Estimates from a network trained on simulations.

[ML-r2SCAN+rVV10] amorphous Ga4Te65Se31 (remark: a learned potential made the glass): elastic modulus = 18.4 GPa
[ML-r2SCAN+rVV10] melt-quenched amorphous Ta0.43Ba0.3Zr0.27O1.92 (remark: a learned potential made the glass): elastic modulus = 74 GPa
[ML-r2SCAN+rVV10] amorphous S38Zn31Si18Ta13 oxide (remark: a learned potential made the glass): elastic modulus = 57 GPa
[ML-r2SCAN+rVV10] melt-quenched amorphous Y0.5Ga0.3Al0.2O1.5 (remark: a learned potential made the glass): elastic modulus = 114 GPa
[ML-r2SCAN+rVV10] melt-quenched amorphous Te0.53Bi0.47O1.77 (remark: a learned potential made the glass): elastic modulus = 41.2 GPa
[ML-r2SCAN+rVV10] melt-quenched amorphous Te0.86Nb0.14O2.07 (remark: a learned potential made the glass): elastic modulus = 49.7 GPa
[ML-r²SCAN] melt-quenched amorphous Ni0.89N0.11 (remark: a learned potential made the glass; the modulus is about 15% above a fully relaxed glass's): elastic modulus = 122 GPa
[ML-r2SCAN+rVV10] amorphous Si52B38Ti10 oxide (remark: a learned potential made the glass): elastic modulus = 45.7 GPa
[ML-r2SCAN+rVV10] melt-quenched amorphous Al0.57La0.22Hf0.21O1.6 (remark: a learned potential made the glass): elastic modulus = 121 GPa
[ML-r2SCAN+rVV10] melt-quenched amorphous Hf0.65Al0.24Sc0.11O1.82 (remark: a learned potential made the glass): elastic modulus = 151 GPa
[ML-r2SCAN+rVV10] melt-quenched amorphous Ga0.47Si0.27Ge0.26O1.77 (remark: a learned potential made the glass): elastic modulus = 71 GPa
[ML-r²SCAN] a-Cu0.57Hf0.31Fe0.12 (remark: a learned potential made the glass; the modulus is about 15% above a fully relaxed glass's): elastic modulus = 97 GPa